Neural-network predictions for materials that may not exist (not simulated directly)

ScHf2TaC4 (R-3m) by ML-r²SCAN, quasi-harmonic to first order -> r2SCAN-calculated average linear thermal expansivity at T = 300 K 6.0 ppm/K
Au1 In1 O6 Te1 (P-31c) by ML-DFT (r2SCAN) -> incompressibility 131 GPa